These calculated values have been blurred a little, so none is exact.

We report the approximate hybrid DFT (HSE06) highest transition-state energy among solute hops for migration of the Fe_Al–V_Al pair in corundum Al₂O₃ (triply negative, unpaired electrons: 5) (remark: 1 of the search's elastic bands or relaxations gave no result, which could hide a lower path) as about 2.3 eV.
The approximate DFT (r2SCAN) result for the E(d = 5.45 Å) − E(nearest pair) for q = +2 (lowest found) of Bi_Si–P_Si in Si-I is -0.1 eV.
Next is Nᵢ diffusion in tetragonal TiSrO₃ (triply positive), where approximate DFT (r2SCAN) puts the (0 0 1) in-plane migration barrier at 0.45 eV.
Note on Ga_Si–P_Si in alpha-quartz SiO₂ (P3₂21) (remark: the host may rearrange around Ga_Si–P_Si(-2)): E(0/2−) - E_VBM with approximate hybrid DFT (HSE06) is about 7.0 eV.
For a system consisting of O solute in Co at 750 K, the approximate DFT (r2SCAN) free energy change per solute atom on segregation from the bulk to grain boundaries is about -1.1 eV.
For the E_bind (isolated defects minus complex) for EF at the CBM for Mg_Ga–Si_Ga in α-GaN, the approximate hybrid DFT (HSE06) value is 0.2 eV.
Applied to SnS2 on In2Se3-oct, approximate r2SCAN+rVV10 with HSE06 band edges gives the ΔEc (SnS₂ relative to In₂Se₃-oct) as 0.7 eV.
System: Bi incorporated on the As sublattice at the AlAs-on-GaAs(001) interface (incorporated dose: 1.56x10^14 at/cm2); functional: approximate DFT (r2SCAN); ΔE for solute transfer (bulk GaAs → bulk AlAs): 0.34 eV.
For R-3m Sb2Te3(0001) on F-43m CdS(111)A, the ΔEv (Sb₂Te₃ relative to CdS) at the approximate r2SCAN+rVV10 with HSE06 band edges level of theory is about 1.0 eV.
The approximate r2SCAN (VASP, relaxed) segregation energy E_seg from the bulk for B_Si at the a-Ni₀.₅₀Si₀.₅₀/Si contact (plane 3, site 2, 4 Si neighbours, sample 1) is -0.50 eV.
For Al_La–Ge_La in hexagonal La₂O₃, the approximate hybrid DFT (HSE06) metastable acceptor ionization energy (0/−) is about 2.4 eV.
For the upper limit of the migration energy for three-dimensional diffusion of Gaᵢ diffusion in zircon-type HfSiO₄ (triply positive), approximate DFT (r2SCAN) yields 1.90 eV.
For the migration barrier height along [0 0 1] for Ni migration by the interstitial mechanism in Si2N2O (Cmc21, orthorhombic, charge +1, unpaired electrons: 1), the approximate DFT (r2SCAN) value is about 0.59 eV.
For reference, the approximate hybrid DFT (HSE06) E_CBM - E(0/−) for As_N–Cd_Ga in wurtzite GaN (remark: As_N–Cd_Ga can rearrange into a lower defect) is 1.40 eV.
Approximate r2SCAN+rVV10 with HSE06 band edges ΔEv (Zn₂PN₃ relative to AlGaN₂) for Cmc21 Zn2PN3(100) on Pmc21 AlGaN2(100) [wurtzite (11-20)]: 0.36 eV.
The ΔEc (AlN relative to Al₀.₇₅Ga₀.₂₅N) for Al₀.₇₅Ga₀.₂₅N/AlN on a (0001) Al₀.₇₅Ga₀.₂₅N substrate, according to approximate HSE06+SOC, is about 0.5 eV.
System: P4₁2₁2 TeO₂(110) deposited on P3̄m1 ZrSe₂(0001); functional: approximate r2SCAN+rVV10; work of interfacial separation: 0.4 J/m^2.
Entry for Al_Ga–Mg_Ga in beta-Ga₂O₃ (C2/m): approximate hybrid DFT (HSE06) E_bind (isolated defects minus complex) for neutral pair from neutral constituents = 0.0 eV.
